Estimates for ideal, clean interfaces

* V5Si3 (100) [I4/mcm] on top of YSi (111) [Cmcm]: ML-predicted r²SCAN+rVV10 work of separation per unit area 3.1 J/m²
* Fm-3m Th(100) on Fd-3m LaRh2(100): ML-predicted r²SCAN+rVV10 work of separation per unit area 3.4 J/m²